Rough figures, taken from calculations and perturbed at random.

Note that the approximate r2SCAN meta-GGA binding energy (positive if they attract) (La_Zr(+1) + Sc_Hf(0) → La_Zr–Sc_Hf(+1)) for the La–Sc complex (LaZr–ScHf) in HfZrO<sub>4</sub> (Pc, ordered alloy structure) (remark: the host may rearrange around La_Zr–Sc_Hf(+1); the host may rearrange around La_Zr(+1)) is 0.74 eV.
The binding energy (positive if they attract) (Al_Ga(0) + v_Ga(0) → Al_Ga–v_Ga(0)) that approximate HSE06 hybrid DFT assigns to the Al–vacancy complex (AlGa–VGa) in GaN is about 0.2 eV.
According to approximate HSE06 hybrid DFT, the binding energy (positive if they attract) (Fermi level at the valence band's top) for the In–H complex (In<sub>Zn</sub>–H<sub>i</sub>) in ZnSe equals about -0.84 eV.
With the approximate PBE0 functional, the binding energy (positive if they attract) (F_O(+1) + Sr_La(0) → F_O–Sr_La(+1)) for the F–Sr complex (FO–SrLa) in rhombohedral LaAlO<sub>3</sub> (R-3c) works out to about -0.22 eV.
For the binding energy (positive if they attract) (S_N(+1) + Si_B(+1) → S_N–Si_B(+2)) of the S–Si complex (SN–SiB) in cubic BN, approximate PBE0 yields about -2.2 eV.
The binding energy (positive if they attract) (F_O(+1) + Ti_Ga(0) → F_O–Ti_Ga(+1)) obtained with approximate HSE06 hybrid DFT for F on O's site next to Ti on Ga's site in β-Ga2O3 (C2/m) is about -0.07 eV.
The table lists the approximate HSE06 hybrid DFT binding energy (positive if they attract) (v_Cd(0) + v_Te(+2) → v_Cd–v_Te(+2)) for a cadmium–tellurium divacancy (VCd–VTe) in CdTe as 0.61 eV.
For the binding energy (positive if they attract) (Hf_Ge(0) + H_i(+1) → Hf_Ge–H_i(+1)) of the Hf–H complex (Hf<sub>Ge</sub>–H<sub>i</sub>) in hexagonal GeO<sub>2</sub>, approximate PBE0 yields about 0.2 eV.
In approximate HSE06 hybrid DFT, the binding energy (positive if they attract) (Fermi level at mid-gap) associated with the Zn–vacancy complex (ZnAl–VO) in alpha-Al<sub>2</sub>O<sub>3</sub> (R-3c) is 1.43 eV.
At the approximate PBE0 level, the binding energy (positive if they attract) (C_O(+2) + Cu_i(+2) → C_O–Cu_i(+4)) for the C–Cu complex (C<sub>O</sub>–Cu<sub>i</sub>) in alpha-Al<sub>2</sub>O<sub>3</sub> (remark: C_O–Cu_i(+4) may not be converged; a level of C_O–Cu_i may be missing) is 0.39 eV.
Evaluating the binding energy (positive if they attract) (Fermi level at mid-gap) for the Cl–H complex (Cl<sub>Se</sub>–H<sub>i</sub>) in ZnSe with approximate HSE06 hybrid DFT gives -0.05 eV.
Our approximate HSE06 hybrid DFT estimate of the binding energy (positive if they attract) (Sr_Hf(-2) + Ti_Hf(0) → Sr_Hf–Ti_Hf(-2)) for the Sr–Ti complex (SrHf–TiHf) in ferroelectric orthorhombic HfO<sub>2</sub> is about 0.3 eV.
For the C–F complex (C<sub>O</sub>–F<sub>i</sub>) in monoclinic ZrO<sub>2</sub> (remark: C_O–F_i(0) can rearrange into a lower defect; the host may rearrange around C_O–F_i(0); C_O–F_i can rearrange into a lower defect; F_i can rearrange into a lower defect), the approximate HSE06 hybrid DFT binding energy (positive if they attract) (C_O(+1) + F_i(-1) → C_O–F_i(0)) is about 2.0 eV.
With approximate r2SCAN meta-GGA, the binding energy (positive if they attract) (Sn_In(+1) + F_i(0) → Sn_In–F_i(+1)) for Sn on In's site next to interstitial F in bixbyite In2O3 (Ia-3) (remark: Sn_In–F_i(+1) is lower with its parts further apart; F_i can rearrange into a lower defect) is 0.17 eV.
The predicted binding energy (positive if they attract) (v_S(+2) + v_S(+2) → v_S–v_S(+4)) for a sulfur divacancy (VS–VS) in zinc-blende ZnS, using approximate HSE06 hybrid DFT, is -1.59 eV.
System: the In–Sr complex (InHf–SrHf) in monoclinic HfO<sub>2</sub> (P2<sub>1</sub>/c); functional: approximate HSE06 hybrid DFT; binding energy (positive if they attract) (Fermi level at mid-gap): -0.5 eV.
